Estimated by a model fitted to DFT

estimated r²SCAN+rVV10 gives Pm-3m YbIn(100) on Pnma Sr2Sn(100) (remark: this method failed a lab check: work of separation) a W_sep of 1.65 J/m².
estimated r²SCAN+rVV10 predicts that A15 Cr3Si (100) grown on CrB-type TaB (010) has a W_sep of 5.92 J/m².
estimated r²SCAN+rVV10 predicts that WC-type MoP (10-11) grown on CsCl-type TlCl (110) (remark: this method failed a lab check: work of separation) has a W_sep of 1.01 J/m².
estimated r²SCAN+rVV10 gives fcc Cu (111) grown on cubic Laves phase ZrW2 (100) a W_sep of 3.95 J/m².
estimated r²SCAN+rVV10 predicts that Ca (111) on a KCl (001) substrate (remark: this method failed a lab check: a work of adhesion's change between two substrates) has a W_sep of 0.22 J/m².
estimated r²SCAN+rVV10 predicts that cubic Mo3Ge (110) grown on orthorhombic Co2Si (100) has a W_sep of 5.2 J/m².
estimated r²SCAN+rVV10 predicts that tetragonal Ta2Se (001) grown on tetragonal CdZnTe2 (100) [zincblende (110)] (remark: this method failed a lab check: work of separation) has a W_sep of 0.29 J/m².
estimated r²SCAN+rVV10 gives hexagonal Be (10-10) grown on α-Al (111) a W_sep of 2.26 J/m².
estimated r²SCAN+rVV10 gives cubic TiW (111) [bcc (111)] grown on orthorhombic TlI (010) (remark: this method failed a lab check: work of separation) a W_sep of 1.23 J/m².
estimated r²SCAN+rVV10 predicts that Cmcm HfSi2(010) on P-3m1 Er2O2Se(01-11) (remark: this method failed a lab check: work of separation) has a W_sep of 1.82 J/m².
estimated r²SCAN+rVV10 gives P-31m SrSb2O6(10-12) on I41/a SrWO4(001) a W_sep of 1.05 J/m².
estimated r²SCAN+rVV10 gives cubic TiIr3 (110) grown on cubic Cu3Au (100) a W_sep of 3.99 J/m².
estimated r²SCAN+rVV10 predicts that β′-TaRu (110) grown on hexagonal Re (0001) has a W_sep of 5.35 J/m².
estimated r²SCAN+rVV10 predicts that trigonal CaMg2As2 (10-11) grown on tetragonal PbTiO3 (100) has a W_sep of 1.37 J/m².
estimated r²SCAN+rVV10 predicts that cubic SrPd2 (100) grown on cubic BaNbO3 (100) has a W_sep of 1.78 J/m².
estimated r²SCAN+rVV10 gives W (110) on a MoC (10−11) substrate (remark: this method has passed no lab check, and failed one on pairs that react) a W_sep of 4.77 J/m².
estimated r²SCAN+rVV10 gives half-Heusler TaRuSb (110) grown on orthorhombic Sr2SnS4 (100) a W_sep of 1.53 J/m².
estimated r²SCAN+rVV10 gives rhombohedral InF3 (01-12) grown on hexagonal WSe2 (0001) a W_sep of 0.31 J/m².
estimated r²SCAN+rVV10 predicts that monoclinic TaSe3 (10-2) grown on α-Pt2Si (101) has a W_sep of 0.97 J/m².
estimated r²SCAN+rVV10 gives β-W (110) grown on trigonal BeF2 (10-10) (remark: this method failed a lab check: work of separation) a W_sep of 0.97 J/m².
estimated r²SCAN+rVV10 gives Pm-3m CoAl(100) on Cmc21 Gd3GaO6(110) (remark: this method failed a lab check: work of separation) a W_sep of 2.01 J/m².
estimated r²SCAN+rVV10 gives Ce(001) on Sc2O3(110) (bixbyite structure) (remark: this method failed a lab check: a work of adhesion's change between two substrates) a W_sep of 1.41 J/m².
estimated r²SCAN+rVV10 predicts that orthorhombic Ag3Sn (001) grown on monoclinic Pt6Si5 (001) has a W_sep of 2.33 J/m².
estimated r²SCAN+rVV10 gives cubic TiN (100) grown on rhombohedral Ba3As2O8 (0001) (remark: this method failed a lab check: work of separation) a W_sep of 0.58 J/m².